- Ba2GaGe (Amm2, no. 38), (102) face: ML-r2SCAN surface formation energy 0.51 J/m2